1. Rb2Na3Al4Au6O20 in P4/mmm, (112) surface: ML-r2SCAN meta-GGA surface energy γ 0.90 J m-2
2. Ag₂ZrO₃ in C2/m, monoclinic, (101̄) face: ML-r2SCAN meta-GGA surface energy γ 0.65 J m-2
3. ScMoN₃ in R3c, rhombohedral, (112̄0) face: ML-r2SCAN meta-GGA surface energy γ 1.43 J m-2
4. C₈H₈Cl₂CoN₂O₂ in C2/c, monoclinic, (110) face: ML-r²SCAN+rVV10 surface energy γ 0.23 J m-2